ML estimates for possibly hypothetical materials (not calculations)

ML-DFT-r2SCAN predicts that Mg5Zn in C2/m has a formation enthalpy of 0.00 eV per atom.
ML-DFT-HSE06 predicts that a-Ge3SbSe6 (remark: a learned potential made the glass) has a predicted Eg (without band tails) of 2.06 eV.